Rough figures, taken from calculations and perturbed at random.

The predicted metastable (3+/2+) triple donor level below the conduction band for N on O's site next to interstitial H in anatase TiO2 (I41/amd), using approximate HSE06, is 1.5 eV.
For S diffusing interstitially in monoclinic gallium oxide (Ga₂O₃) (#12, β-phase, neutral charge state), we find the approximate r²SCAN upper bound on the 3D migration barrier to be about 2.0 eV.
If you need the segregation energy from bulk Si for an interstitial lithium impurity at the film-substrate interface of Si₀.₅Ge₀.₅ on Si(111) (1.95×10¹⁴ cm⁻²) (remark: the alloy is an ordered stand-in), approximate HSE06 gives -0.06 eV.
For I4/mmm Ca2ZnN2(001) on Ama2 Sr2GeSe4(100), the approximate r2SCAN+rVV10 with HSE06 band edges E_c(film) - E_c(substrate) is 1.2 eV.
For the E_v(first layer) - E_v(second layer) for KTa0.25Nb0.75O3/LaScO3 on NdScO3(001), the approximate dielectric-dependent hybrid with spin–orbit coupling value is about 0.12 eV.
Checked the approximate r²SCAN dopant energy at the interface relative to that in bulk Si₀.₇₅Ge₀.₂₅ for an interstitial lithium impurity at the film-substrate interface of Si₀.₇₅Ge₀.₂₅ on Si(001) (1.69×10¹⁴ cm⁻²) (remark: the alloy is an ordered stand-in) and got about 0.01 eV.
Next is Si dissolved in Ag at 550 K, where approximate r²SCAN puts the grain-boundary segregation free energy ΔG_seg at about -0.52 eV.
The approximate r2SCAN+rVV10 with HSE06 band edges functional places the E_c(film) - E_c(substrate) for cubic In₂O₃ (100) on top of cubic ZnAl₂S₄ (100) at -1.5 eV.
In approximate HSE06, the binding energy of the complex (isolated defects minus complex) for (Ti_Ga-V_Ga)× from Ti_Ga• + V_Ga′ associated with the (Ti_Ga–V_Ga) defect complex in monoclinic Ga₂O₃ (remark: v_Ga can rearrange into a lower defect) is about 0.80 eV.
If you need the energy of segregation per defect for a Σ9(221) GB in molybdenum containing a monovacancy at the large-volume site, approximate r2SCAN (Ansatz, on a learned potential's structure, mesh ang: 32) gives -0.30 eV.
When vacancy-assisted diffusion of substitutional Au on Rh sites in cubic Rh (#225, fcc) is treated with approximate r²SCAN, the formation energy ΔE_f per vacancy is 1.5 eV.
For the (Al_Si–Hᵢ) defect complex in sinoite (Si₂N₂O), the (+/0) donor level above the valence band expected from approximate PBE0 is 0.5 eV.
Within the approximate r²SCAN approximation, the lowest total energy found for defects 3.64 Å apart minus that of the nearest pair in the -2 charge state for N on O's site next to Zn on Ga's site in β-Ga2O3 (C2/m) takes the value about -0.35 eV.
